Machine-learning estimates, not calculations

[ML-HSE06] polar orthorhombic HfO2, single O interstitial directly beside Te substituting for O: neutral complex dissociation energy = 1.62 eV